Throughout this document, values are a machine-learned model's estimates of what the named functional would produce, not calculations or measurements. Some random noise has been added.

For the association energy (energy released on pairing, with all species neutral) for the nearest-neighbour configuration of Ni occupying one Al site and the Si-on-O substitution in α-Al2O3, the surrogate HSE06 value is 4.33 eV.
Evaluating the neutral binding energy (referenced to the two isolated neutral defects, positive if pairing is favoured) for the P-on-Zn substitution adjacent to Cd substituting for Zn in ZnTe (F-43m) with surrogate HSE06 gives about 1.2 eV.
The surrogate HSE06 neutral binding energy (referenced to the two isolated neutral defects, positive if pairing is favoured) for Hf occupying one Mo site and an adsorbed Cu atom side by side in monolayer MoSe2 is about 1.8 eV.
The short answer is that the surrogate HSE06 defect-pair binding energy (all species neutral, positive for attraction) for one Au atom in an interstitial position and Li at an interstitial site side by side in wurtzite ZnO is 1.7 eV.
The surrogate HSE06 functional places the defect-pair binding energy for O at a site normally held by Sb directly beside F substituting for Sb in zinc-blende GaSb (remark: all defects neutral) at about 1.0 eV.
The surrogate HSE06 prediction for the pairing energy (isolated neutral defects minus neutral pair, positive if bound) of a single Ga atom replacing Mo and an adsorbed O atom in adjacent positions in the monolayer MoSe2 lattice is 1.34 eV.
The pair binding energy obtained with surrogate HSE06 for monolayer WSe2 with the Au-on-W substitution sitting right next to the B adatom (remark: all defects neutral) is about 2.6 eV.
Applied to interstitial Pt directly beside an interstitial Hf atom in wurtzite AlN, surrogate HSE06 gives the pair dissociation energy (energy needed to split the neutral pair into isolated neutral defects) as 2.4 eV.
